Output of a DFT surrogate for known or invented materials (not first-principles results)

With ML-DFT (r2SCAN), we obtain for the ErSi/AlGaSb$_2$(001) metal-semiconductor junction an interface energy of 0.28 J/m².
With ML-DFT (r2SCAN), we obtain for In1 N3 W1 [P1] a predicted band gap of 1.34 eV.
With ML-DFT (r2SCAN), we obtain for In9 Ru4 Tm11 [Cmmm] a formation energy of -0.62 eV per atom.
Calculations on the amorphous SiO$_2$/HfO$_2$ interface modified by a layer of vanadium oxide with ML-DFT (r2SCAN) (remark: a learned potential made the glass; this method failed a lab check; the HfO2 is largely crystalline) yield a threshold shift of -0.233 V.